Pb3HfO8 (P2/c), O migration by the vacancy mechanism, charge: -2, path: the easiest / ML-r2SCAN+rVV10 on a learned potential's paths / activation energy for migration 0.80 eV
Pd$_{5}$Mn$_{7}$ (C2/m, monoclinic), (0 0 1) face / ML-RPBE / nitrogen adsorption energy calculated with the RPBE functional -0.10 eV
Co$_{6}$Zr$_{19}$ (C2/m, monoclinic) / ML-DFT (r2SCAN) / bulk modulus K 107 GPa
C$_{14}$H$_{10}$O$_{6}$U (C2/m, monoclinic) / ML-DFT (r2SCAN) / bulk modulus K 15.4 GPa
Zr (zirconium) (Im$\bar{3}$m, cubic), dilute-limit Ag incorporation / ML-DFT (r2SCAN) / ΔH$_{sol}$ (elemental solute reference) 0.10 eV
La$_{2}$YO$_{3}$ (Immm, orthorhombic), (0 0 1) face / ML-DFT (r2SCAN) / vacuum work function 2.70 eV
La$_{2}$O$_{2}$Te (101)/YCuS$_{2}$ (001) interface / ML-r2SCAN+rVV10 (remark: this method failed a lab check) / ideal work of separation 0.63 J/m²
amorphous Mo52Zn27W21 / ML-DFT (r2SCAN) (remark: a learned potential made the glass) / material density 11.44 g cm⁻³
amorphous Ge96Si4 oxide / ML-DFT (r2SCAN) (remark: a learned potential made the glass) / low-frequency dielectric constant 5.52
amorphous HfO$_{2}$ with a largely disordered CaCd overlayer / ML-DFT (r2SCAN) (remark: a learned potential made the glass) / W$_{sep}$ (unrelaxed) 2.82 J/m²
Ba2GaSbO6 (Fm-3m), (210) surface, from the bulk band edges / ML-DFT (r2SCAN) / ionization energy 5.13 eV
BaAl2Se4 (I422) / ML-r2SCAN+rVV10 / bulk modulus K 33.1 GPa